According to ML-r2SCAN+rVV10 with HSE06 band edges, the Sb(01-12)/single-layer SnO contact (remark: this method failed a lab check) has an electron barrier of 1.90 eV.
At the ML-r2SCAN+rVV10 with HSE06 band edges level, the Rh(111)/single-layer TiS₃ contact (remark: this method failed a lab check) shows an electron barrier of 0.21 eV.
At the ML-r2SCAN+rVV10 with HSE06 band edges level, the Sb(0001)/single-layer BiOBr contact (remark: this method failed a lab check) shows an electron barrier of -0.19 eV.
At the ML-r2SCAN+rVV10 with HSE06 band edges level, monolayer ZrNCl on Sn(100) (remark: this method failed a lab check) shows an electron barrier of 0.19 eV.
According to ML-r2SCAN+rVV10 with HSE06 band edges, the Rh(100)/single-layer α-In₂Se₃ (octahedral In down) contact (remark: this method failed a lab check) has an electron barrier of -0.05 eV.
According to ML-r2SCAN+rVV10 with HSE06 band edges, the Cu(111)/single-layer ZrSe₃ contact (remark: this method failed a lab check) has an electron barrier of 0.25 eV.
At the ML-r2SCAN+rVV10 with HSE06 band edges level, monolayer ZrS3 on CoSi2(111) (remark: this method failed a lab check) shows an electron barrier of 0.39 eV.
At the ML-r2SCAN+rVV10 with HSE06 band edges level, the Au(100)/single-layer WSSe (S side down) contact (remark: this method failed a lab check) shows an electron barrier of 0.66 eV.
At the ML-r2SCAN+rVV10 with HSE06 band edges level, the TiN(100)/single-layer WSSe (Se side down) contact (remark: this method failed a lab check) shows an electron barrier of 0.27 eV.
At the ML-r2SCAN+rVV10 with HSE06 band edges level, the Cu(111)/single-layer ZrNCl contact (remark: this method failed a lab check) shows an electron barrier of 0.20 eV.
According to ML-r2SCAN+rVV10 with HSE06 band edges, the Pt(111)/single-layer GaS contact (remark: this method failed a lab check) has an electron barrier of 1.12 eV.
According to ML-r2SCAN+rVV10 with HSE06 band edges, monolayer HfS2 on Pt3Sn(111) (remark: this method failed a lab check) has an electron barrier of 0.44 eV.
At the ML-r2SCAN+rVV10 with HSE06 band edges level, monolayer Bi2Te3 on Ta(111) (remark: this method failed a lab check) shows an electron barrier of -0.59 eV.
According to ML-r2SCAN+rVV10 with HSE06 band edges, the NbSe₂/single-layer HfS₂ contact (remark: this method failed a lab check) has an electron barrier of 0.83 eV.
According to ML-r2SCAN+rVV10 with HSE06 band edges, the CuZn(110)/single-layer WS₂ contact (remark: this method failed a lab check) has an electron barrier of 0.56 eV.
According to ML-r2SCAN+rVV10 with HSE06 band edges, the Ag(111)/single-layer WSe₂ contact (remark: this method failed a lab check) has an electron barrier of 0.53 eV.
According to ML-r2SCAN+rVV10 with HSE06 band edges, the Cu(111)/single-layer MoSi₂N₄ contact (remark: this method failed a lab check) has an electron barrier of 0.60 eV.
At the ML-r2SCAN+rVV10 with HSE06 band edges level, the ZrSiS/single-layer MoSi₂N₄ contact (remark: this method failed a lab check) shows an electron barrier of 1.26 eV.
At the ML-r2SCAN+rVV10 with HSE06 band edges level, the 1T-TaS₂/single-layer SnO contact (remark: this method failed a lab check) shows an electron barrier of 2.81 eV.
According to ML-r2SCAN+rVV10 with HSE06 band edges, the Au(100)/single-layer WSi₂N₄ contact (remark: this method failed a lab check) has an electron barrier of 1.48 eV.
According to ML-r2SCAN+rVV10 with HSE06 band edges, the NiTe₂/single-layer WS₂ contact (remark: this method failed a lab check) has an electron barrier of 0.84 eV.
At the ML-r2SCAN+rVV10 with HSE06 band edges level, the Zn(0001)/single-layer MoTe₂ contact (remark: this method failed a lab check) shows an electron barrier of 0.49 eV.
According to ML-r2SCAN+rVV10 with HSE06 band edges, the Hf(0001)/single-layer WSi₂N₄ contact (remark: this method failed a lab check) has an electron barrier of 0.80 eV.
At the ML-r2SCAN+rVV10 with HSE06 band edges level, the Mg(10-10)/single-layer Sb₂Te₃ contact (remark: this method failed a lab check) shows an electron barrier of -0.43 eV.